Neural-network predictions for known or invented materials (not calculations).

## Pd<sub>5</sub>Te<sub>3</sub> [Ama2]
ML-r2SCAN meta-GGA results
bulk modulus: 104 GPa

## Cr2Ni9Ir [P-1]
ML-r2SCAN meta-GGA results
bulk modulus: 207 GPa